ML estimates for possibly hypothetical materials (not simulated directly).

We ran ML-HSE06 with spin-orbit coupling where it matters, averaged at 300 K on trigonal Na$_2$ThAs$_2$ in P$\bar{3}$m1, no. 164 and found that its mean hole mass in HSE06 is 0.89 mₑ.
When TlCrCo2P4S9 in Pnma is calculated with ML-DFT (r2SCAN), the hole mass is 3.8 m_e.
When monoclinic Ba$_4$AsPBr$_2$ in P2/m, no. 10 is calculated with ML-r2SCAN+rVV10, the hole mass is 3.3 m_e.
We ran ML-DFT (r2SCAN) on rhombohedral Rb$_3$B$_6$O$_{10}$F in R3m, no. 160 and found that its hole mass is 13.7 m_e.
We ran ML-r2SCAN+rVV10 on rhombohedral C$_{12}$H$_{11}$BrN$_2$O in R3m, no. 160 and found that its hole mass is 7.9 m_e.
When RbK2TlBr4 in P2/m is calculated with ML-r2SCAN+rVV10, the hole mass is 3.06 m_e.
We ran ML-r2SCAN+U on fresnoite-type (NH$_4$)$_2$V$_3$O$_8$ and found that its hole mass is 9.6 m_e.
We ran ML-DFT (r2SCAN) on BiMgTaO5 in P21/c and found that its hole mass is 3.3 m_e.
We ran ML-r2SCAN+rVV10 on triclinic C$_4$H$_{20}$Gd$_6$N$_2$O$_{14}$ in P$\bar{1}$, no. 2 and found that its hole mass is 9.7 m_e.
We ran ML-r2SCAN+rVV10 on Au4ICl3 in Cmm2 and found that its hole mass is 0.71 m_e.
When monoclinic K$_4$Rb$_2$Si$_3$F$_{18}$ in P2$_1$, no. 4 is calculated with ML-r2SCAN+rVV10, the hole mass is 38 m_e.
We ran ML-r2SCAN+rVV10 on rhombohedral TlGdSeS in R3m, no. 160 and found that its hole mass is 0.35 m_e.
We ran ML-r2SCAN+rVV10 on orthorhombic Ge$_3$Te$_2$Se in Pmmn, no. 59 and found that its hole mass is 0.120 m_e.
We ran ML-DFT (r2SCAN) on hexagonal Bi$_2$Ge$_3$O$_9$ in P6$_3$/m, no. 176 and found that its hole mass is 1.68 m_e.
We ran ML-r2SCAN+rVV10 on triclinic C$_{11}$H$_{12}$N$_2$O$_9$ in P$\bar{1}$, no. 2 and found that its hole mass is 10.2 m_e.
When monoclinic CaNb$_2$F$_{12}$ in C2, no. 5 is calculated with ML-r2SCAN+rVV10, the hole mass is 28.1 m_e.
We ran ML-r2SCAN+rVV10 on triclinic C$_{10}$H$_{14}$O$_5$ in P$\bar{1}$, no. 2 and found that its hole mass is 9.3 m_e.
When monoclinic MnTe$_2$S$_4$ in C2/m, no. 12 is calculated with ML-r2SCAN+rVV10, the hole mass is 0.72 m_e.
We ran ML-r2SCAN+U on monoclinic Ca$_2$Ge$_3$O$_8$ in C2/m, no. 12 and found that its hole mass is 4.2 m_e.
We ran ML-DFT (r2SCAN) on monoclinic La$_3$GdZrNiO$_{10}$ in P2$_1$, no. 4 and found that its hole mass is 2.80 m_e.
When triclinic C$_{12}$H$_{22}$Te$_2$Si$_2$ in P$\bar{1}$, no. 2 is calculated with ML-r2SCAN+rVV10, the hole mass is 3.3 m_e.
When trigonal zinc fluorogermanate in P$\bar{3}$1c, no. 163 is calculated with ML-DFT (r2SCAN), the hole mass is 7.6 m_e.
When GdPuH2I4 in P-6m2 is calculated with ML-r2SCAN+rVV10, the hole mass is 11.4 m_e.
We ran ML-r2SCAN+U+rVV10 on monoclinic Tl$_2$LiCrI$_6$ in C2/m, no. 12 and found that its hole mass is 0.92 m_e.